Surrogate-model predictions

Calculations on the K_Si substitutional defect paired with C on the Si sublattice at nearest-neighbour distance in β-Si3N4 with estimated HSE06 yield an association energy for C_Si(-2) + K_Si(-3) → C_Si–K_Si(-5) of -0.41 eV.
With ML-predicted r2SCAN, we obtain for Mn interstitial in the +4 charge state in HfO2 in Pca21 (polar orthorhombic) an activation energy for migration of 2.93 eV.
Calculations on the Al_Si-Be_Si pair in orthorhombic Si2N2O with ML-estimated HSE06 yield a binding energy (positive if they attract) (between neutral defects) of 0.97 eV.
Calculations on diffusing Fe interstitials, q = +3 in wurtzite ZnO with ML-predicted r2SCAN yield a diffusion barrier of 0.82 eV.
With surrogate HSE06, we obtain for Nb_int^+1 in C in Fd-3m (diamond-cubic) a hopping barrier for long-range diffusion of 3.41 eV.
Calculations on Cl on the O sublattice immediately neighbouring interstitial Be in monoclinic ZrO2 with estimated HSE06 (remark: shallow levels aren't counted) yield a transition level above valence band (+3/+1) of 4.06 eV.
Calculations on the Mo-on-Ga substitution immediately neighbouring the S_N substitutional defect in wurtzite GaN with ML-predicted HSE06 (remark: shallow levels aren't counted) yield a +4/+3 level relative to the VBM of 0.21 eV.
Calculations on the Al_In-La_In complex in zinc-blende InP with surrogate HSE06 yield a fixed-charge binding energy (q = 0) of 0.06 eV.